Estimated by a model fitted to DFT

{"formula": "film of tetragonal CdZnTe2(100) [zincblende (110)] on orthorhombic Bi2SiO5(110)", "xc": "ML-r2SCAN+rVV10", "work of separation [J/m^2]": 0.4}
{"formula": "F-43m CuI(110) on R-3m RbLuSe2(10-14)", "xc": "ML-r2SCAN+rVV10", "work of separation [J/m^2]": 0.4}
{"formula": "film of α-Al(110) on hexagonal NbN(10-10)", "xc": "ML-r2SCAN+rVV10", "work of separation [J/m^2]": 2.5}
{"formula": "film of tetragonal Sn(100) on orthorhombic LaInO3(100)", "xc": "ML-r2SCAN+rVV10", "remark": "this method failed a lab check: work of separation", "work of separation [J/m^2]": 1}
{"formula": "film of orthorhombic perovskite SrRuO3(010) on rhombohedral La4Ti3O12(10-14)", "xc": "ML-r2SCAN+rVV10", "remark": "this method failed a lab check: work of separation", "work of separation [J/m^2]": 1.6}
{"formula": "film of cubic NbC(100) on orthorhombic KAs(001)", "xc": "ML-r2SCAN+rVV10", "remark": "this method failed a lab check: work of separation", "work of separation [J/m^2]": 0.5}
{"formula": "film of cubic ZrRh3(111) on hexagonal Na3P(10-10)", "xc": "ML-r2SCAN+rVV10", "remark": "this method failed a lab check: work of separation", "work of separation [J/m^2]": 1.4}
{"formula": "film of L12 HfIr3(100) on hexagonal LaZn5(0001)", "xc": "ML-r2SCAN+rVV10", "work of separation [J/m^2]": 4.7}
{"formula": "film of hexagonal YB2(10-11) on bcc Mo(100)", "xc": "ML-r2SCAN+rVV10", "work of separation [J/m^2]": 3.9}
{"formula": "film of tetragonal Pd4S(100) on rhombohedral CdCl2(0001)", "xc": "ML-r2SCAN+rVV10", "remark": "this method failed a lab check: work of separation", "work of separation [J/m^2]": 0.5}
{"formula": "film of orthorhombic CaTi2O4(001) on orthorhombic Hf3AlN(001)", "xc": "ML-r2SCAN+rVV10", "work of separation [J/m^2]": 2.5}
{"formula": "Ni(001) on Ga2O3(11−20) (corundum structure)", "xc": "ML-r2SCAN+rVV10", "remark": "this method failed a lab check: a work of adhesion's change between two substrates", "work of separation [J/m^2]": 2}
{"formula": "P63/mmc Cd(10-11) on Fm-3m Al(111)", "xc": "ML-r2SCAN+rVV10", "work of separation [J/m^2]": 1.4}
{"formula": "P-6m2 ZrTe(10-10) on Fm-3m Th(100)", "xc": "ML-r2SCAN+rVV10", "work of separation [J/m^2]": 1.6}
{"formula": "film of cubic HoTl(100) on hexagonal NbAu2(10-11)", "xc": "ML-r2SCAN+rVV10", "work of separation [J/m^2]": 3.3}
{"formula": "film of α-W(111) on cubic ScB12(111)", "xc": "ML-r2SCAN+rVV10", "work of separation [J/m^2]": 5.6}
{"formula": "film of β-Ta2N(10-10) on TaN(11-20) [P-6m2]", "xc": "ML-r2SCAN+rVV10", "work of separation [J/m^2]": 4.5}
{"formula": "film of cubic Fe(111) on tetragonal ThOTe(001)", "xc": "ML-r2SCAN+rVV10", "remark": "this method failed a lab check: work of separation", "work of separation [J/m^2]": 1.1}
{"formula": "film of hexagonal Hf(10-11) on rhombohedral LiRhO2(0001)", "xc": "ML-r2SCAN+rVV10", "remark": "this method failed a lab check: work of separation", "work of separation [J/m^2]": 1.7}
{"formula": "film of tetragonal Sr2Nb5O9(001) on cubic GaSb(100)", "xc": "ML-r2SCAN+rVV10", "remark": "this method failed a lab check: work of separation", "work of separation [J/m^2]": 1.1}
{"formula": "film of orthorhombic Pd2B(101) on CrB-type NiB(010)", "xc": "ML-r2SCAN+rVV10", "work of separation [J/m^2]": 3.1}
{"formula": "I4/mmm NbGa3(001) on I4/mmm HfH2(112)", "xc": "ML-r2SCAN+rVV10", "work of separation [J/m^2]": 2.3}
{"formula": "film of C49 ZrSi2(021) on rhombohedral GeTe(11-20)", "xc": "ML-r2SCAN+rVV10", "remark": "this method failed a lab check: work of separation", "work of separation [J/m^2]": 1}
{"formula": "Li(110) deposited on N-terminated antiperovskite-type Ti3AlN(001)", "xc": "ML-r2SCAN+rVV10", "remark": "this method has passed no lab check, and failed one on pairs that react", "work of separation [J/m^2]": 1.6}